Machine-learning estimates, not calculations

Compound	Space group	Case	Functional	Remark	Result
α-quartz SiO2	-	Zn on the Si site next to a H_i interstitial	estimated HSE06	shallow levels aren't counted	transition level above valence band (-1/-3) 7.5 eV
diamond cubic Si	Fd-3m	Au at a Si site next to interstitial Cl	estimated HSE06	shallow levels aren't counted	transition level above valence band (+2/+1) 0.01 eV
monoclinic HfO2	-	vacancy of Hf next to interstitial K	surrogate HSE06	shallow levels aren't counted	ε(+2/+1) − E_V 0.31 eV
hafnon, HfSiO4	-	Cd_Si-P_Si pair	surrogate HSE06	shallow levels aren't counted	+1/0 ionization level above the VBM 1.03 eV
HfZrO4	Pc	V_O-F_i pair, an ordered alloy	estimated HSE06	shallow levels aren't counted	+2/+1 thermodynamic level (from VBM) 0.68 eV
4H-SiC	-	complex formed by a vanadium atom occupying a Si lattice site and a Ni interstitial defect	ML-HSE06	shallow levels aren't counted	E(0/+1) - E_VBM 1.22 eV
zircon, ZrSiO4	-	substitutional Re on the Si site in the first coordination shell of Sc substituting for Zr	ML-predicted HSE06	shallow levels aren't counted	transition level above valence band (-2/-3) 6.36 eV
sapphire (Al2O3)	-	C on the O sublattice as a nearest neighbour of a single Se atom replacing O	estimated HSE06	shallow levels aren't counted	transition level above valence band (+3/+2) 1.92 eV